Values estimated by a neural network for real and hypothetical materials.

Formula; Symmetry; System; Method; Remark; Result
tetragonal LaAu2MgSi; P4/nmm, no. 129; -; ML-r²SCAN; -; T_vis of a 10 nm film 28.1 %
monoclinic C13H16O; Cc, no. 9; -; ML-r2SCAN+rVV10 shifted to the HSE06 gap; -; predicted absorption edge offset above Eg 0.051 eV
La8FeIn3; P63mc; -; ML-r²SCAN; -; mass per unit volume 6.61 g/cm^3
Na7AcGa7I3Br28; Cm; -; ML-r2SCAN+rVV10; -; vibrational free energy F_vib at T = 600 K -236 meV atom⁻¹
monoclinic BaSrTa2Nb2O12; P21/c, no. 14; -; ML-r²SCAN; -; Frohlich coupling strength for holes 6.7
orthorhombic Co5Pt; Amm2, no. 38; -; ML-r²SCAN; -; elastic constant C11 356 GPa
monoclinic YLaO3; C2/c, no. 15; -; ML-r²SCAN; -; Poisson's ratio (μ) 0.314
Ga0.125Al0.875As/GaP0.0625As0.9375 heterostructure (substrate: GaP(001)); -; -; ML-HSE06 + SOC; -; predicted band gap Eg of GaAs0.9375P0.0625 1.47 eV
monoclinic CoRhSn4; C2/c, no. 15; -; ML-r²SCAN; -; imaginary part of the interband dielectric function at 0.5 eV 67
YCu2Ge2; I4/mmm; -; ML-r²SCAN; -; vibrational free energy F_vib at T = 298 K -27 meV atom⁻¹
rhombohedral SrV; R-3m, no. 166; -; ML-r2SCAN+rVV10; -; L* value 77.4
Ca2SbSe; P4mm; -; ML-r2SCAN+rVV10; -; lowest free-carrier plasma energy 0.49 eV
amorphous SiO2–ZrO2–Al2O3–La2O3 (65.9 mol% SiO2, 18.5 mol% ZrO2, 8.1 mol% Al2O3, 7.5 mol% La2O3); -; -; ML-r2SCAN+rVV10; a learned potential made the glass; avg. bond length 1.912 Å
orthorhombic TmNiAl; Pnma, no. 62; -; ML-r²SCAN; -; figure of merit ρλ along the optimal transport axis 13.3 ×10⁻¹⁶ Ω m²
Hf4Pt2Al5; P2/m; -; ML-r²SCAN; -; imaginary part of the interband dielectric function at 3 eV 15.0
tetragonal RbSrH2F; P4/mmm, no. 123; -; ML-r2SCAN + SOC; -; CB spin-splitting coefficient α 0.0000 eV Å
Li4ZnAs2; R-3m; -; ML-r2SCAN+rVV10 shifted to the HSE06 gap; -; birefringence Δn at 589 nm 0.73
orthorhombic K2Ba12Co3Ni9Ag; Cmmm, no. 65; -; ML-r²SCAN; -; elastic constant C12 12 GPa
Ca11Si4O18S; I4/mmm; -; ML-r²SCAN; -; me* (∥ ab) 0.59 m₀
La3Gd4Hf9Ni8Ir24; Cm; -; ML-r²SCAN; -; mean interband ε″ (800–2500 nm) 44.6
rhombohedral LaYMo14O24; R3m, no. 160; -; ML-r2SCAN+U; -; E 152 GPa
trigonal CaNb2CN2; P-3m1, no. 164; -; ML-r²SCAN; -; root mean square (RMS) electron velocity on the Fermi surface 5.92 ×10⁵ m/s
SrMg2Sb2S2O10; P-1; at 300 K; ML-r²SCAN; -; c-axis phonon thermal conductivity kph 1.53 W/m-K
AgMg2Al6; P6/mmm; -; ML-r²SCAN; -; λ_dip (reflectance) 635 nm